P63mc InN(11-20) on P3221 SiO2(10-11), fit 2; ML-r²SCAN+rVV10 (remark: this method failed a lab check); work of separation 2.15 J/m²
film of NbC (100) on MgPd (110); ML-r²SCAN+rVV10 (remark: this method failed a lab check); work of separation 1.90 J/m²
Im-3m Fe(100) on I-4 Cu2ZnSnS4(100); ML-r²SCAN+rVV10 (remark: this method failed a lab check); work of separation 2.34 J/m²
Pbam PbZrO3(001) on F-43m BeS(111)B; ML-r²SCAN+rVV10 (remark: this method failed a lab check); work of separation 1.75 J/m²
film of PbF2 (111) on RuAs2 (010); ML-r²SCAN+rVV10 (remark: this method failed a lab check); work of separation 0.51 J/m²
film of AlSb (110) on AlAs (110); ML-r²SCAN+rVV10 (remark: this method failed a lab check); work of separation 1.03 J/m²
P21/m V2O5(001) on F-43m GaP(110); ML-r²SCAN+rVV10 (remark: this method failed a lab check); work of separation 0.68 J/m²
P6/mmm BaAg5(10-10) on Fm-3m YB12(111); ML-r²SCAN+rVV10 (remark: this method failed a lab check); work of separation 2.51 J/m²
film of Nb (111) on CoSi2 (111); ML-r²SCAN+rVV10 (remark: this method failed a lab check); work of separation 4.03 J/m²
film of Cu (110) on Co2FeAl (100); ML-r²SCAN+rVV10 (remark: this method failed a lab check); work of separation 3.94 J/m²
F-43m CdTe(100) on P3121 GeO2(10-11); ML-r²SCAN+rVV10 (remark: this method failed a lab check); work of separation 1.09 J/m²
Pm-3m ZrRu(100) on P4mm PbTiO3(210); ML-r²SCAN+rVV10 (remark: this method failed a lab check); work of separation 2.85 J/m²
Pnma AlO2H(100) on P21/c Ba2TiO4(10-1); ML-r²SCAN+rVV10 (remark: this method failed a lab check); work of separation 0.97 J/m²
film of YZn (110) on Sr (0001); ML-r²SCAN+rVV10 (remark: this method failed a lab check); work of separation 1.40 J/m²
film of Sr2NBr (10-14) on GaP (110); ML-r²SCAN+rVV10 (remark: this method failed a lab check); work of separation 0.76 J/m²
film of Pt3Si (110) on BaMg2Bi2 (0001); ML-r²SCAN+rVV10 (remark: this method failed a lab check); work of separation 1.93 J/m²
film of Ba5Sb4 (100) on Sr2TiO4 (001); ML-r²SCAN+rVV10 (remark: this method failed a lab check); work of separation 0.52 J/m²
film of Ta5Si3 (211) on SeS2 (110) (P41212); ML-r²SCAN+rVV10 (remark: this method failed a lab check); work of separation 3.50 J/m²
Pnma CaMnO3(010) on Cmcm InI(010), fit 2; ML-r²SCAN+rVV10 (remark: this method failed a lab check); work of separation 1.01 J/m²
film of Se (10-10) on GaGeTe (0001), fit 2; ML-r²SCAN+rVV10 (remark: this method failed a lab check); work of separation 0.22 J/m²
film of Au (110) on ZnPtF6 (12-32); ML-r²SCAN+rVV10 (remark: this method failed a lab check); work of separation 0.56 J/m²
film of AgGaS2 (101) on SiC (100) (F-43m), fit 2; ML-r²SCAN+rVV10 (remark: this method failed a lab check); work of separation 2.78 J/m²
film of PbS (100) on BiInO3 (110); ML-r²SCAN+rVV10 (remark: this method failed a lab check); work of separation 0.59 J/m²
film of NiSi (001) on Xe (100); ML-r²SCAN+rVV10 (remark: this method failed a lab check); work of separation 0.16 J/m²
film of Ta5Si3 (110) on AlN (10-10), fit 2; ML-r²SCAN+rVV10 (remark: this method failed a lab check); work of separation 2.89 J/m²
Pm-3m CsCl(110) on P-3m1 Pd3P2S8(0001); ML-r²SCAN+rVV10 (remark: this method failed a lab check); work of separation 0.13 J/m²
film of Pt3Si (10-1) on SiC (110) (F-43m), fit 2; ML-r²SCAN+rVV10 (remark: this method failed a lab check); work of separation 3.34 J/m²
film of Si2N2O (110) on hexagonal MoS2 (0001); ML-r²SCAN+rVV10 (remark: this method failed a lab check); work of separation 0.38 J/m²
Fm-3m HfB12(111) on P63/mmc MnSb(10-10); ML-r²SCAN+rVV10 (remark: this method failed a lab check); work of separation 2.10 J/m²
Pnma MoO3(100) on Fd-3m Si(110), fit 3; ML-r²SCAN+rVV10 (remark: this method failed a lab check); work of separation 1.78 J/m²
film of CoGe2 (110) on ScPd3 (100), fit 3; ML-r²SCAN+rVV10 (remark: this method failed a lab check); work of separation 3.43 J/m²
P4/mbm Nb3Si2(111) on R3c BiFeO3(11-20); ML-r²SCAN+rVV10 (remark: this method failed a lab check); work of separation 3.04 J/m²